Estimates, from a fitted model

For each compound: ML-estimated band gap [eV]; ML-estimated enthalpy of formation [eV/atom]; ML-estimated volume per atom [Å³]; ML-estimated Young's modulus [GPa]
In1.2Ga0.8CdSe4, 2.05 -0.70 27 46.9
In0.1Hg0.9Sb0.35Te0.65, 0.50 -0.15 29 41.9
Cd3In7Sn2SbTe17, 0.89 -0.38 34 34.3
monoclinic Ba2 Co1 O6 Os1 [P21/c], 0.53 -2.1 13.4 129
Ni1 Os3 S9 Si1, 1.07 -0.54 16.9 135
cubic Ca3 Mg1 Nb2 O9 [Pm-3m], 3.92 -3.2 12.2 215
KTaCuS3 [Cmcm], 1.21 -1.1 21 59
Li0.19Na0.81AsSe2, 1.71 -0.61 25 29.0
InAs0.92Sb0.08, 0.33 -0.27 28 69
Ba3Ge2Se4, 1.62 -1.5 31 50
RbTbZn0.4Cd0.6Te3, 1.71 -1.2 35 33.0
CdAgPS4 [Pna21], 2.70 -0.47 22 45.0
ZnPt2Se3, 0.95 -0.50 20 84
Cs0.4K1.6NaNdCl6, 6.12 -2.4 30 24.4
Si0.9Sn0.1, 0.88 -0.01 21 132
Se0.9O0.1, 1.93 -0.07 27 23.3
Ca0.75Cd0.25H2O2, 5.43 -1.8 10.0 58
Mg2SnSe2Te1.4S0.6, 1.61 -0.9 29 37.0
Gd1 O6 V1 Zn2, 3.01 -2.6 12.3 118
In2CuS2.8O0.7, 1.47 -0.8 19.7 71
Li0.95Ag0.05HS, 3.92 -0.8 15.5 24.4
Zn3Sr0.01Fe0.99O4, 2.90 -1.7 11.9 114
Zn3P1.94As0.06, 1.35 -0.36 18.7 94
Sm3Tm3CrP9O33, 4.18 -3.1 12.8 123